Rough figures, taken from calculations and perturbed at random.

The approximate r2SCAN+rVV10 with HSE06 band edges number for the conduction band offset ΔE_c (positive if lower in Cr2O3) of R-3m Ge4As2Te7(0001) on R-3c Cr2O3(0001) is about -3.09 eV.
For the conduction band offset ΔE_c (positive if lower in CdTe) for InOF(011) deposited on CdTe(110), the approximate r2SCAN+rVV10 with HSE06 band edges value is about -0.91 eV.
With exchange and correlation described by approximate r2SCAN+rVV10 with HSE06 band edges, the conduction band offset ΔE_c (positive if lower in PrOCl) for SrCuAs(10-10) deposited on PrOCl(001) (remark: 4f levels left out) is about -0.97 eV.
Note on SrH2(001) deposited on Cu2CdSiTe4(001): conduction band offset ΔE_c (positive if lower in Cu2CdSiTe4) with approximate r2SCAN+rVV10 with HSE06 band edges is 1.67 eV.
With approximate r2SCAN+rVV10 with HSE06 band edges, the conduction band offset ΔE_c (positive if lower in SiO2) for AlInAs2(112) [zincblende (110)] deposited on SiO2(100) [P41212] is about -3.0 eV.
The table lists the approximate r2SCAN+rVV10 with HSE06 band edges conduction band offset ΔE_c (positive if lower in LaCuOSe) for Si3Ge(110) [diamond structure (100)] deposited on LaCuOSe(102) as about -0.34 eV.
For Immm Li2PdO2(001) on Pnma InSbS3(001), the conduction band offset ΔE_c (positive if lower in InSbS3) expected from approximate r2SCAN+rVV10 with HSE06 band edges is 1.4 eV.
Evaluating the conduction band offset ΔE_c (positive if lower in LiRhO2) for PrNbO4(110) deposited on LiRhO2(0001) (remark: 4f levels left out) with approximate r2SCAN+rVV10 with HSE06 band edges gives 0.16 eV.
The conduction band offset ΔE_c (positive if lower in SrS2) obtained with approximate r2SCAN+rVV10 with HSE06 band edges for hexagonal ZnS(10-10) [4H polytype] deposited on SrS2(100) is about -0.03 eV.
The approximate r2SCAN+rVV10 with HSE06 band edges result for the conduction band offset ΔE_c (positive if lower in V2O5) of monoclinic ZrO2(11-1) deposited on V2O5(001) is 3.91 eV.
We report the approximate r2SCAN+rVV10 with HSE06 band edges conduction band offset ΔE_c (positive if lower in KHgF3) for tetragonal GeO2(100) deposited on KHgF3(100) as 1.21 eV.
For SrCaSi(001) deposited on FeP2(010), the conduction band offset ΔE_c (positive if lower in FeP2) at the approximate r2SCAN+rVV10 with HSE06 band edges level of theory is about 0.1 eV.
The short answer is that the approximate r2SCAN+rVV10 with HSE06 band edges conduction band offset ΔE_c (positive if lower in MgGeO3) for CaMg2As2(0001) deposited on MgGeO3(110) is about 0.9 eV.
At the approximate r2SCAN+rVV10 with HSE06 band edges level, the conduction band offset ΔE_c (positive if lower in HfZrO4) for Ca3BiN(100) deposited on monoclinic HfZrO4(001) [ferroelectric hafnia (100)] is about -0.24 eV.
The predicted conduction band offset ΔE_c (positive if lower in ThO2) for GaP(110) deposited on ThO2(110), using approximate r2SCAN+rVV10 with HSE06 band edges, is about -0.92 eV.
In approximate r2SCAN+rVV10 with HSE06 band edges, the conduction band offset ΔE_c (positive if lower in MgAl2O4) associated with Tl2BeF4(100) deposited on MgAl2O4(111) is about -2.7 eV.
As for CuPN2(101) deposited on BP(100), the conduction band offset ΔE_c (positive if lower in BP) with approximate r2SCAN+rVV10 with HSE06 band edges comes out at about 0.80 eV.
